A fitted model's guesses for possibly hypothetical materials

| Crystal | Symmetry | Functional | Hole effective mass m_h* [m0] |
|---|---|---|---|
| AgGaSi₂P₄ | I4̄2m, No. 121 | ML-DFT (r2SCAN) | 0.46 |
| SrHf₂V₄Cd₂O₁₇ | Cmcm, No. 63 | ML-DFT (r2SCAN) | 4.1 |
| ordered Cd₀.₂Zn₀.₈Se | P3m1, No. 156 | ML-DFT (r2SCAN) | 0.94 |
| K₂BeCl₄ | P2₁, No. 4 | ML-r2SCAN+rVV10 | 4.4 |
| V₂Ge₃P₆PtO₂₈ | P2₁/c, No. 14 | ML-DFT (r2SCAN) | 9.8 |
| NaAgAl2O4 | Pc | ML-DFT (r2SCAN) | 7.3 |
| NaCa₂TcAs₄ | Pmn2₁, No. 31 | ML-DFT (r2SCAN) | 1.52 |
| (N₂H₅)(BF₄) | C2/c, No. 15 | ML-r2SCAN+rVV10 | 10.6 |
| Ca₄Mg₆Mo₅O₂₅ | Cccm, No. 66 | ML-DFT (r2SCAN) | 11.0 |
| CdOsF6 | R-3 | ML-DFT (r2SCAN) | 11.9 |
| SrP17H4Pd3F49 | C2 | ML-r2SCAN+rVV10 | 6.9 |
| lithium tetrachlorogallate | C2/c, No. 15 | ML-r2SCAN+rVV10 | 4.3 |